Learned estimates of DFT results for materials that may not exist.

At the ML-r²SCAN level, the (110) face of AsCu₂LiS₄ (Pmn2₁, orthorhombic) shows an IP of 5.11 eV.
At the ML-r2SCAN+rVV10 level, RbBr(110)/PdCu₃(111), coincidence cell 2 (remark: this method failed a lab check) shows a work of separation W_sep of 0.62 J m-2.
At the ML-r²SCAN level, Ce₃Li₈O₂₄Pa₃Y₃ (Pc, monoclinic) shows an effective mass of electrons of 33 m_0.
At the ML-r2SCAN with HSE06 band edges level, O vacancy in BaZrO3 (Pbam) (in the growth that favours it most) (remark: further charges may be stable) shows a defect formation energy E^f for a mid-gap Fermi level of -1.90 eV.